# Properties predicted by machine learning for materials that may not exist (not first-principles results)

We ran ML-DFT-r2SCAN on RaZr (Cmcm) and found that its cohesive energy is 3.30 eV atom⁻¹.

We ran ML-DFT-r2SCAN on Sr2MnS3 (Pnma) and found that its MFA critical temperature Tc is 261 K.

When NbFe2Zn (Pmmm) is calculated with ML-DFT-r2SCAN, the Fermi-surface rms average of vF is 2.75 ×10⁵ m/s.

We ran ML-DFT-r2SCAN on tetragonal BaOZn5Si2 (P4/mmm, tetragonal) and found that its cohesive energy including spin-orbit coupling is 2.91 eV atom⁻¹.

We ran ML-DFT-r2SCAN on YPt2CuMg (I-4m2) and found that its Debye temperature is 216 K.

When triclinic Y6HfZr2Si2O18 (P-1, triclinic) is calculated with ML-DFT-HSE06, the mean atomic volume is 12.6 Å^3/atom.

We ran ML-r2SCAN shifted to the HSE06 gap on rhombohedral KHg12Si4O18(SO4)2F (R-3m, rhombohedral) and found that its Abbe coefficient is 22.6.

We ran ML-DFT-r2SCAN on La3Ir2Pt2Si4 (Pmm2) and found that its R at λ = 450 nm is 41.2 %.

When Cd2Ga3P3Se2 (C2) is calculated with ML-r2SCAN+rVV10, the net spin moment is 0.000 μB per atom.

We ran ML-DFT-r2SCAN on tetragonal LaBiV2O8 (I-4m2, tetragonal) and found that its Fröhlich polaron constant α of conduction electrons is 4.6.

When monoclinic Ca6Se5S (C2/m, monoclinic) is calculated with ML-r2SCAN+rVV10, the hole eff. mass (c direction) is 0.70 mₑ.

We ran ML-DFT-r2SCAN on aragonite-type neodymium borate and found that its F_vib including zero-point energy at 200 K is 82.6 meV atom⁻¹.

We ran ML-DFT-r2SCAN on tetragonal Sc2CoNiPt2Al2 (P-4m2, tetragonal) and found that its bulk modulus under hydrostatic loading is 156 GPa.

We ran ML-PBEsol+U on orthorhombic BaMnF4 (barium manganese tetrafluoride) (Cmc2_1, orthorhombic) and found that its frequency of the highest polar LO mode is 474 1/cm.

When tetragonal BeMgSn2As4 (I-4, tetragonal) is calculated with ML-DFT-r2SCAN, the largest phonon band gap is 152 1/cm.

When tetragonal Ti2CuPt (P4/mmm, tetragonal) is calculated with ML-DFT-r2SCAN, the largest principal value of ωp is 5.34 eV.